NbS7O12 (Im-3) by ML-r²SCAN → predicted band gap 0.39 eV
CdTe/Hg0.4375Cd0.5625S0.375Te0.625 on InSb(110) by ML-HSE06 + SOC (remark: this method failed a lab check) → electron barrier from the first layer into the second -0.95 eV
Zr2GeAs3 (P-4m2) by ML-r²SCAN → plasma frequency 3.99 eV
Al0.8125Ga0.1875As0.375Sb0.625/Al0.5Ga0.5Sb on GaSb(001) by ML-HSE06 + SOC (remark: this method failed a lab check) → hole barrier from the first layer into the second -0.25 eV